Predictions of a model fitted to DFT (not calculations)

- CaLa$_{8}$Sn$_{2}$SbRu$_{5}$ in No. 166: ML-DFT (r2SCAN) density of states at the Fermi level 0.48 per eV per atom
- PbAgAuGeSe$_{4}$ in No. 5, at 300 K: ML-r2SCAN+rVV10 heat capacity at constant volume (C$_{v}$) 1.5 MJ/(m³ K)
- MgAu$_{4}$Al$_{2}$ in No. 194: ML-DFT (r2SCAN) DOS at E$_{F}$ with SOC 0.23 per eV per atom
- V$_{2}$CrCu in No. 123: ML-DFT (r2SCAN) reflectance trough wavelength 570 nm
- GdBr2F in P6_3/mmc: ML-r2SCAN+rVV10 hole effective mass m$_{h}$* in the (001) plane 2.2 mₑ
- CsLiAg$_{2}$Cl$_{4}$ in No. 121: ML-DFT (r2SCAN) r2SCAN gap without SOC 2.4 eV
- NaNbCl$_{6}$ (sodium hexachloroniobate) in No. 14: ML-r2SCAN+rVV10 and HSE06 optical polarizability 21 Å³ per formula unit
- Ca$_{2}$Rh$_{2}$Si in No. 15: ML-DFT (r2SCAN) visible light transmission (VLT) through a 10 nm film 30 %